Estimated by a model fitted to DFT

We ran ML-predicted r2SCAN+rVV10 on cubic TiN(100)/trigonal BaMg2P2(10-11) (remark: this method failed a lab check: work of separation) and found that its work of interfacial separation is 0.69 J m-2.
We ran ML-predicted r2SCAN+rVV10 on tetragonal Pt2Si(101)/cubic CaO(100) (remark: this method failed a lab check: work of separation) and found that its work of interfacial separation is 1.1 J m-2.
We ran ML-predicted r2SCAN+rVV10 on hexagonal TaS2(0001)/tetragonal Sr2Nb5O9(001) and found that its work of interfacial separation is 1.78 J m-2.
We ran ML-predicted r2SCAN+rVV10 on Pm-3m BaMoO3(111) on R-3m Sb(0001) and found that its work of interfacial separation is 1.33 J m-2.
When the Pt3Sn(111)–B-terminated TaB2(0001) (aluminium diboride structure) interface is calculated with ML-predicted r2SCAN+rVV10 (remark: this method has passed no lab check, and failed one on pairs that react), the work of separation (WoS) is 2.67 J m-2.
We ran ML-predicted r2SCAN+rVV10 on the Pb(001)–Ti2N(101) (anti-rutile structure) interface (remark: this method has passed no lab check, and failed one on pairs that react) and found that its work of separation (WoS) is 1.83 J m-2.
When tetragonal CrO2(101)/TaN(10-10) (P-62m) is calculated with ML-predicted r2SCAN+rVV10, the work of interfacial separation is 3.81 J m-2.
We ran ML-predicted r2SCAN+rVV10 on orthorhombic TaNi3(010)/hexagonal RhTe(10-10) and found that its work of interfacial separation is 3.01 J m-2.
We ran ML-predicted r2SCAN+rVV10 on the Li(110)–YTaO4(010) (M′-fergusonite structure) interface (remark: this method failed a lab check: a work of adhesion's change between two substrates) and found that its work of separation (WoS) is 1.18 J m-2.
When orthorhombic Pd3S(110)/trigonal BeF2(10-11) is calculated with ML-predicted r2SCAN+rVV10 (remark: this method failed a lab check: work of separation), the work of interfacial separation is 0.54 J m-2.
When hexagonal Ru7B3(0001)/cubic YH2(111) is calculated with ML-predicted r2SCAN+rVV10, the work of interfacial separation is 3.5 J m-2.
We ran ML-predicted r2SCAN+rVV10 on orthorhombic FeAl3Si2(001)/cubic TiNiSn(110) (remark: this method failed a lab check: work of separation) and found that its work of interfacial separation is 2.9 J m-2.
When the Os(0001)–Sn-terminated CaSnO3(010) (orthorhombic perovskite structure) interface is calculated with ML-predicted r2SCAN+rVV10 (remark: this method failed a lab check: a work of adhesion's change between two substrates), the work of separation (WoS) is 2.17 J m-2.
We ran ML-predicted r2SCAN+rVV10 on Fm-3m ZrO2(110) on Fm-3m RbF(100) and found that its work of interfacial separation is 0.67 J m-2.
When P-6m2 TaN(10-10) on Fddd SrN6(001) is calculated with ML-predicted r2SCAN+rVV10 (remark: this method failed a lab check: work of separation), the work of interfacial separation is 0.6 J m-2.
We ran ML-predicted r2SCAN+rVV10 on P42/mnm IrO2(110) on P4/nmm PaAs2(001) and found that its work of interfacial separation is 2.93 J m-2.
When cubic Cu(111)/monoclinic PrCuS2(001) is calculated with ML-predicted r2SCAN+rVV10 (remark: this method failed a lab check: work of separation), the work of interfacial separation is 1.25 J m-2.
When P6/mmm ScB2(0001) on Fd-3m Ge(100) is calculated with ML-predicted r2SCAN+rVV10 (remark: this method failed a lab check: work of separation), the work of interfacial separation is 2.89 J m-2.
When orthorhombic AlGaN2(100) [wurtzite (11-20)]/cubic Ar(100) is calculated with ML-predicted r2SCAN+rVV10, the work of interfacial separation is 0.15 J m-2.
When orthorhombic HfSi(001)/trigonal BaMg2P2(0001) is calculated with ML-predicted r2SCAN+rVV10 (remark: this method failed a lab check: work of separation), the work of interfacial separation is 1.43 J m-2.
We ran ML-predicted r2SCAN+rVV10 on hexagonal YSi2(11-20)/tetragonal LuVO4(100) (remark: this method failed a lab check: work of separation) and found that its work of interfacial separation is 0.63 J m-2.
We ran ML-predicted r2SCAN+rVV10 on rhombohedral BiI3(0001)/cubic ZnS(100) and found that its work of interfacial separation is 0.3 J m-2.
When cubic RuSe2(100)/orthorhombic RuP2(101) is calculated with ML-predicted r2SCAN+rVV10, the work of interfacial separation is 2.61 J m-2.
We ran ML-predicted r2SCAN+rVV10 on tetragonal Mo5Ge3(110)/cubic Rb3AuO(110) (remark: this method failed a lab check: work of separation) and found that its work of interfacial separation is 0.89 J m-2.